Estimates, from a fitted model

Columns: ML-estimated Young's modulus [GPa]; ML-estimated temperature of fusion [K]; ML-estimated formation enthalpy [eV per atom]; ML-estimated bulk modulus K [GPa]
Ho2Fe13.3Cr3.7, 180 1505 -0.02 141
Pt1.8Rh2.2, 290 1975 -0.01 272
Nb0.03Ta0.97C0.994, 512 4048 -0.75 345
Ta2.2Si5.8O0.02, 350 2069 -0.42 184
GaSn7, 48 478 -0.04 51
ErGa5, 100 930 -0.37 73
Al0.8Mg0.15Pb6.17W0.88, 39 696 0.12 49.4
Li1.248Na1.872PO4, 77 1290 -2.6 57
Fe3.88Ge0.12Se0.95, 110 1277 -0.09 111
NbSbCo, 180 1763 -0.32 156
Fe3.66Ge0.34N0.95, 180 1297 -0.09 166
Ti0.088Al0.8Co6.32W0.792 (Pm-3m, #221), 250 1547 -0.10 205
Ta0.33Al0.45Fe0.11Co0.11, 270 1831 -0.40 177
Ti0.17Cr0.79Nb0.008V0.032C, 380 2272 -0.25 262
Ge0.74V0.189P0.021O2 (P42/mnm), 270 1412 -2.0 189
V3InO9, 52 1105 -2.2 32.5
GaFe6Cu4Si, 170 1278 -0.06 148
GaCu, 130 760 -0.13 106
La7Rh6, 54 1314 -0.70 68
Ta2CN, 470 3343 -0.9 356
V0.93Cr0.07, 110 1974 -0.02 170
Lu3TaO7, 220 2519 -3.7 155
Ca3Zr2Te7, 50 1529 -1.4 37.1
Y3RuGe2, 130 1859 -0.8 89
Sr2CuN2, 90 1332 -0.61 66
Co1.92Ni0.08B, 280 1557 -0.25 240
Y3AlO, 150 1940 -1.5 88
Ge0.32Al0.48Co6.32W0.88, 250 1490 -0.09 214
Ta0.37Zr0.63C, 480 3637 -1.0 260
H5Co4Mg (Pm-3m, #221), 200 1044 -0.10 140
BiZnSe2 (Pnma, #62), 48 1024 -0.49 40.3